Machine-learned estimates follow: all values approximate what the named method would give, and none is a calculation or measurement. Some random noise has been added.

System: rutile SnO2 containing one Pt atom in an interstitial position and one Se atom in place of a host O atom as nearest neighbours; functional: ML-predicted HSE06; neutral-pair binding energy (positive when the pair is more stable than its separate neutral parts): 1.10 eV.
If ML-predicted HSE06 is used for a single Ni interstitial next to a single Cl atom replacing As in zinc-blende GaAs, the resulting pair binding energy (energy of the isolated neutral defects minus that of the neutral pair) is 0.8 eV.
For one Ru atom in an interstitial position adjacent to Nb at an interstitial site in ZrSiO4, the ML-predicted HSE06 pair binding energy (energy of the isolated neutral defects minus that of the neutral pair) is 0.6 eV.
The value we adopt for the ML-predicted HSE06 binding energy of an extra Ag atom between lattice sites as a nearest neighbour of Si at a site normally held by O in bixbyite In2O3 (remark: all defects neutral) is 1.50 eV.
The entry for substitutional Br on the O site and Ga substituting for La on neighbouring sites in La2O3 (P-3m1) records the ML-predicted HSE06 binding energy (drop in energy from two distant neutral defects to one neutral pair) as 0.6 eV.
As for a pair of adjacent defects in BN (P63/mmc) comprising substitutional Pt on the B site and Ru at an interstitial site (remark: all defects neutral), the defect-pair binding energy with ML-predicted HSE06 comes out at about 2.7 eV.
In the ML-predicted HSE06 description of interstitial Ag directly beside a single Zn interstitial in GaSb (F-43m) (remark: all defects neutral), the pair binding energy is 0.71 eV.
